Machine-learning estimates, not calculations

surrogate hybrid DFT (HSE06) predicts that a H–Li defect pair (H_i–Li_Al) in theta-aluminium oxide has an association energy (positive means attraction) for Li_Al^{-1} + H_i^{+1} -> (Li_Al–H_i)^{0} of 1.45 eV.
surrogate hybrid DFT (HSE06) predicts that a Li–H defect pair (Li_i–H_i) in hexagonal germanium oxide has an association energy (positive means attraction) for H_i^{+1} + Li_i^{+1} -> (H_i–Li_i)^{+2} of -0.64 eV.
estimated hybrid DFT (HSE06) gives a Zn–Cl defect pair (Zn_i–Cl_O) in zinc(II) oxide an association energy (positive means attraction) for neutral defects of -0.62 eV.
estimated hybrid DFT (HSE06) gives a Na–P defect pair (Na_i–P_Si) in alpha-quartz silicon dioxide (P3221, trigonal) an association energy (positive means attraction) for P_Si^{+1} + Na_i^{+1} -> (P_Si–Na_i)^{+2} of -1.29 eV.
ML-estimated hybrid DFT (HSE06) predicts that a N–Li defect pair (N_i–Li_i) in aluminum nitride has an association energy (positive means attraction) for Li_i^{+1} + N_i^{0} -> (Li_i–N_i)^{+1} of 0.54 eV.
ML-estimated hybrid DFT (HSE06) predicts that a Mg–Ca defect pair (Mg_B–Ca_B) in h-boron nitride has an association energy (positive means attraction) for Ca_B^{0} + Mg_B^{-1} -> (Ca_B–Mg_B)^{-1} of 1.28 eV.
ML-hybrid DFT (HSE06) predicts that a H–Li defect pair (H_i–Li_Hf) in ordered Hf0.5Zr0.5O2 (Pc, monoclinic) (long-range-ordered alloy) has an association energy (positive means attraction) for Li_Hf^{0} + H_i^{+1} -> (Li_Hf–H_i)^{+1} of 0.76 eV.
surrogate hybrid DFT (HSE06) gives a B-on-Zn substitution next to a S vacancy in zinc-blende ZnS an association energy (positive means attraction) for B_Zn^{+1} + V_S^{-2} -> (B_Zn–V_S)^{-1} of 1.53 eV.
ML-predicted hybrid DFT (HSE06) predicts that a P–Na defect pair (P_O–Na_Hf) in m-hafnium dioxide has an association energy (positive means attraction) for Fermi level at the host's own trapped hole's level of 3.07 eV.
ML-predicted hybrid DFT (HSE06) gives Bi on Si's site next to interstitial Cr in 4H-SiC (P63mc) an association energy (positive means attraction) for E_F at the VBM of -0.86 eV.
estimated hybrid DFT (HSE06) predicts that a La–As defect pair (La_Zr–As_O) in baddeleyite (zirconium oxide) has an association energy (positive means attraction) for As_O^{+7} + La_Zr^{-1} -> (As_O–La_Zr)^{+6} of 1.74 eV.
ML-hybrid DFT (HSE06) predicts that a Ni–Ni defect pair (Ni_i–Ni_i) in c-indium sesquioxide has an association energy (positive means attraction) for Ni_i^{+1} + Ni_i^{+1} -> (Ni_i–Ni_i)^{+2} of -0.02 eV.